Surrogate-model predictions for materials that may not exist (not calculations)

formula  symmetry  theory  valence-band spin-splitting strength α_v [eV Å]
Al2Br8Ca  C2/c, #15  ML-r²SCAN+SOC  0.000